Estimates, from a fitted model

Columns: ML-estimated band gap [eV]; ML-estimated enthalpy of formation from the elements [eV/atom]; ML-estimated thermal conductivity [W/m·K]
NaSr(GaH$_4$)$_3$: 5.42 -0.17 2.1
In$_6$Cu$_2$Bi$_4$Te$_{13}$: 0.47 -0.31 0.65
NaGe$_3$Sb$_{0.25}$P$_{2.75}$: 1.82 -0.23 2.6
Yb$_{0.67}$Y$_{0.33}$H$_3$ (#225): 1.73 -0.58 3.6
MgZn$_{2.76}$Hg$_{0.24}$S$_4$: 3.43 -1.14 2.8
SnS$_{1.1}$Se$_{0.9}$: 1.65 -0.48 4.0
Cs$_{0.95}$Rb$_{0.05}$TbSe$_4$: 1.70 -1.35 0.79
La1.81Sr0.19CuO4: 2.06 -2.91 2.8